ML-estimated Young's modulus (Ni0.9In0.1): 207 GPa
ML-estimated Young's modulus (Li2O0.7S0.3): 111 GPa